Estimates, from a fitted model

For each compound: ML-estimated formation enthalpy per atom [eV/at.]; ML-estimated highest optical mode frequency [cm^-1]; ML-estimated thermal conductivity [W/mK]; ML-estimated bulk modulus [GPa]
I₄MnO₁₂ is -0.51, 862, 1.49, 40
HSbSr₂ is -0.91, 700, 2.17, 31
Al₂F₈Mg is -3.88, 716, 7.6, 90
HfAl0.6Zn2.4 is -0.35, 291, 29.4, 110
KS₄Tc is -0.72, 491, 1.96, 17
C₂Pt₂ [#71] is 0.30, 1032, 26.1, 220
H₂Sb is 0.19, 2311, 8.0, 10
F₆H₈N₂Sn is -1.44, 2556, 1.95, 22
Os₂P₄Pm is -0.80, 468, 6.8, 190
BaCs₂Te₂ is -1.54, 105, 0.92, 14
AlCd₂H₄NO₈ is -1.36, 2751, 1.20, 47
BiFTe [#156] is -1.12, 230, 1.04, 36
KReTe4 is -0.30, 238, 1.84, 19
Gd₄Si₃ is -0.81, 296, 2.19, 68
CuFe₂ is 0.09, 288, 57, 140
SbV is -0.22, 249, 8.8, 80